Estimates for ideal, clean interfaces

compound & method & remark & result \\
\hline
LaCd (100) [Pm3̄m] on a NaBr (100) [Fm3̄m] substrate & surrogate r²SCAN+rVV10 & this method failed a lab check: work of separation & separation work 0.4 J/m^2 \\
Ru (0001)/GaPO₄ (011̄2) (berlinite type) interface & surrogate r²SCAN+rVV10 & this method failed a lab check: a work of adhesion's change between two substrates & ideal work of separation (W_sep) 1.3 J/m^2 \\
Pm-3m CsCl(110) on P-3m1 CaMg2N2(10-11) & surrogate r²SCAN+rVV10 & - & separation work 0.4 J/m^2 \\
Co (110) [Fm3̄m] on a TiN (100) [Fm3̄m] substrate & surrogate r²SCAN+rVV10 & - & separation work 2.7 J/m^2 \\
CdS (111)B [F4̄3m] on a CdSe (111)A [F4̄3m] substrate & surrogate r²SCAN+rVV10 & - & separation work 1.7 J/m^2 \\
P42/mnm RuO2(101) on P4/nmm NaMgAs(101) & surrogate r²SCAN+rVV10 & this method failed a lab check: work of separation & separation work 1.2 J/m^2 \\
SrTl (111) [Pm3̄m] on a Ni₃S₂ (101̄1) [R32] substrate & surrogate r²SCAN+rVV10 & - & separation work 1.5 J/m^2 \\
P-4m2 AlInP2(100) [zincblende (110)] on Pnma LaAsTe(001) & surrogate r²SCAN+rVV10 & - & separation work 0.7 J/m^2 \\